{"formula": "PdTeO", "sg": "Pca21", "xc": "ML-DD-r2SCANH with spin-orbit coupling", "predicted band gap [eV]": 0.60}
{"formula": "Tl₂HfSeS₂", "sg": "P2₁/m", "xc": "ML-G0W0 with spin-orbit coupling", "predicted band gap [eV]": 1.39}
{"formula": "amorphous Ni87Y13 oxynitride with 38% N", "xc": "ML-r2SCAN+rVV10", "remark": "a learned potential made the glass", "density [g/cm³]": 5.79}
{"formula": "amorphous Ge20Se60Te20", "xc": "ML-HSE06", "remark": "a learned potential made the glass", "predicted gap without tail states [eV]": 1.99}
{"formula": "CuAsO₂", "sg": "R-3m", "case": "Fe dopant on a Cu site", "xc": "ML-HSE06", "remark": "further charges may be stable", "transition level above valence band (+1/0) [eV]": 1.18}
{"formula": "Si₀.₆₃Sc₀.₁₇Ge₀.₁₂Na₀.₀₈O₁.₇₉ glass", "xc": "ML-r2SCAN+rVV10", "remark": "a learned potential made the glass", "formation energy [eV/atom]": -2.90}
{"formula": "Ta₅Si₃", "sg": "P6₃/mcm", "xc": "ML-r²SCAN", "resistivity at 300 K [μΩ cm]": 72}
{"formula": "ordered KNaMg₁.₅Zn₁.₅O₄", "sg": "P-1", "xc": "ML-r2SCAN, quasi-harmonic to first order", "mean linear thermal expansion at 300 K by r2SCAN [10⁻⁶/K]": 13.8}
{"formula": "amorphous SiO2/HfO2 with an oxide layer of 50% Sn and 50% Te", "xc": "ML-r²SCAN", "remark": "a learned potential made the glass; this method failed a lab check; the HfO2 is largely crystalline", "threshold shift [V]": -0.415}
{"formula": "Bi₃SmCr₄O₁₂", "sg": "Pm", "xc": "ML-r2SCAN+U", "remark": "without LO-TO splitting", "highest zone-center phonon frequency [cm⁻¹]": 683}
{"formula": "MgCr₃Te₆", "sg": "R3", "xc": "ML-r²SCAN", "bulk modulus [GPa]": 54}
{"formula": "CaVGe₃Ir₂", "sg": "Imm2", "xc": "ML-r²SCAN", "resistivity at 300 K [μΩ cm]": 98}